# A fitted model's guesses for possibly hypothetical materials

- SrS(100) [Fm-3m]/SrTiN2(001) [P4/nmm] interface: ML-r²SCAN+rVV10 with HSE06 band edges valence offset (film less substrate) -1.24 eV
- Ga7Te10(01-12) [R32] deposited on PtS(110) [Fm-3m]: ML-r²SCAN+rVV10 (remark: this method failed a lab check) work of separation 1.03 J/m²
- In0.4375Al0.5625As0.4375Sb0.5625/InAs0.375P0.375Sb0.25 heterojunction, (001) orientation, at the in-plane lattice constant of GaSb: ML-HSE06 + SOC (remark: this method failed a lab check) electron barrier from the first layer into the second -0.78 eV
- Sr2MnMoO6 (Fm-3m): ML-HSE06 estimated band gap 1.67 eV
- amorphous ZrO2 covered by Re3Ta, interfacial oxygen 4.5 nm⁻²: ML-r²SCAN (remark: a learned potential made the glass) unrelaxed work of separation 3.39 J/m²
- Bi12GeO20(100) [I23]/InGaAs2(112) [P-4m2] [zincblende (110)] interface: ML-r²SCAN+rVV10 with HSE06 band edges valence offset (film less substrate) -2.14 eV
- CsLa3F10 (Immm): ML-r²SCAN shear modulus 29.1 GPa
- beta-Li3AlF6: ML-r²SCAN static dielectric constant 7.0
- Zr(0001) on LiF(110) (rock salt structure): ML-r²SCAN+rVV10 with HSE06 band edges electron barrier 4.64 eV
- PbSe(100) [Fm-3m]/Ba3V2O8(01-12) [R-3m] interface: ML-r²SCAN+rVV10 with HSE06 band edges valence offset (film less substrate) 3.36 eV
- Sn2VS6 (C2/m): ML-r²SCAN+rVV10 plasma frequency 0.84 eV
- Cs3Li3Th3Al4O15 (P312), (2-1-14) slab: ML-r²SCAN surface energy 0.95 J/m2
- CaMnGaFeNiPt (P4/mmm), (001) slab: ML-r²SCAN surface energy 1.18 J/m2
- GaTe (P63/mmc), N on Te's site: ML-r²SCAN+rVV10 with HSE06 band edges (remark: further charges may be stable) transition level above valence band (0/-1) 0.05 eV
- TlIn2I9 (I222), (123) slab: ML-r²SCAN+rVV10 surface energy 0.14 J/m2
- Na2RuAuSb (Pbam): ML-r²SCAN plasma frequency 3.17 eV
- Tm2Al3Ge4 (Cmce): ML-r²SCAN plasma frequency 3.65 eV
- SrHfO3/KTa0.75Nb0.25O3 heterojunction, (001) orientation, at the in-plane lattice constant of Ca0.5Pb0.5Zr0.75Ti0.25O3: an ML model of a dielectric-dependent hybrid + SOC (remark: this method failed a lab check) hole barrier from the first layer into the second -0.34 eV
- Ti5Si2Sb (I4/mcm): ML-r²SCAN estimated band gap 0.00 eV
- Pb2InBr5 (P21/c): ML-HSE06 estimated band gap 3.07 eV
- TaTiN2 (I41/amd), Ta/Ti site exchange, charge: 0: ML-r²SCAN energy to exchange two nearby atoms -0.14 eV
- K2PtAg3 (R-3m), (10-14) slab: ML-r²SCAN adsorption energy of O by r2SCAN 0.47 eV
- a-(SiO2)0.52(MgO)0.48: an ML model of a learned potential density 2.59 g/cm³
- amorphous Si53Sr34La13 oxynitride with 32% N: ML-r²SCAN (remark: a learned potential made the glass) static dielectric constant 12.0
- IrPd2 (P4/m): ML-r²SCAN estimated band gap 0.00 eV
- BaY2Pt (Cmcm): ML-r²SCAN formation energy -0.61 eV/atom
- Zr3Te (Pnma): ML-r²SCAN estimated band gap 0.00 eV
- NiZr3 (Cccm): ML-r²SCAN bulk modulus 108 GPa
- LaAsTe(001) [Pnma]/Zn3Mo2O9(001) [P21/m] interface: ML-r²SCAN+rVV10 with HSE06 band edges valence offset (film less substrate) 3.36 eV
- Ag(001)/BaO(001) interface: ML-r²SCAN+rVV10 (remark: this method failed a lab check) work of separation 0.67 J/m²
- La4Y6Mg5O20 (P42/ncm), (112) slab: ML-r²SCAN+U surface energy 1.30 J/m2
- Pd8Zn9 (Immm): ML-r²SCAN bulk modulus 151 GPa